At the ML-r2SCAN meta-GGA level, Nb3HfC4 [R-3m, rhombohedral] shows a L* value of 66.

According to ML-r2SCAN+U, Al3NiSi4O16 [Pm, monoclinic] has a Pugh ratio (K/G) of 1.21.

At the ML-r2SCAN shifted to the HSE06 gap level, WCu2Al2Sc6O17 [P21/c, monoclinic] shows a photon energy hν at the 10 per micron onset of direct absorption of 4.3 eV.

According to ML-r2SCAN meta-GGA, WSr2O5 [C2, monoclinic] has a frequency of the highest polar LO mode of 878 cm⁻¹.